According to an ML model of a dielectric-dependent hybrid+SOC, the junction between Y$_{0.5}$Bi$_{0.5}$Al$_{0.75}$Sc$_{0.25}$O$_3$ and SrZr$_{0.75}$Ti$_{0.25}$O$_3$, pseudomorphic on NaNbO$_3$(001) (remark: this method failed a lab check) has a VBO (first layer − the second layer) of 1.12 eV.
At the ML-r²SCAN with HSE06 band edges level, N on C's site in CaAl2C2 [I4/mmm] (remark: further charges may be stable) shows a transition level ε(1+/0) measured from the VBM of 1.58 eV.
At the ML-r²SCAN+rVV10 level, InSc4Te4Cl4 [R3m] shows a rigidity modulus of 12.4 GPa.
According to ML-r²SCAN with HSE06 band edges, Sr-site Y in SrMgAsF [No. 129] (optimal growth conditions for forming the defect) (remark: further charges may be stable) has an E$_{form}$ (E$_F$ at midgap) of 0.36 eV.
At the ML-r²SCAN+rVV10 level, NaAlAs$_2$Se$_5$ [No. 7] shows an isotopically pure average lattice thermal conductivity at room temperature (r2SCAN, BTE) of 0.70 W/(m K).
At the ML-r²SCAN+rVV10 level, ordered In$_{0.25}$Ga$_{0.75}$As$_2$ [No. 12] shows an isotopically pure average lattice thermal conductivity at room temperature (r2SCAN, BTE) of 5.3 W/(m K).
At the ML-HSE level, CaDy2Te4 [C2/m] (remark: 4f levels left out) shows a predicted band gap of 1.48 eV.
According to ML-r²SCAN+U, HfNb2Cu3IrO12 [P21] has a predicted band gap of 0.36 eV.
At the ML model of a dielectric-dependent hybrid+SOC level, the junction between β-Al$_{0.5}$In$_{0.5}$GaO$_3$ and β-Al$_{1.25}$In$_{0.5}$Ga$_{0.25}$O$_3$, pseudomorphic on β-Ga$_2$O$_3$($\bar{2}$01) (remark: this method failed a lab check) shows a VBO (first layer − the second layer) of 0.32 eV.
According to ML-HSE, the (30-2) surface of PbIn2F8 [P21/c] (from the bulk band edges) has an ionization potential of 9.26 eV.
At the ML-r²SCAN level, the Ca–Zr exchange defect in Ca$_2$Zr$_7$O$_{16}$ [No. 148] (charge: 0) shows a total energy change on exchanging the positions of two nearby atoms of 1.46 eV.
At the ML-r²SCAN+rVV10 level, the Bi–S exchange defect in BiS [No. 164] (charge: 0) shows a total energy change on exchanging the positions of two nearby atoms of 0.15 eV.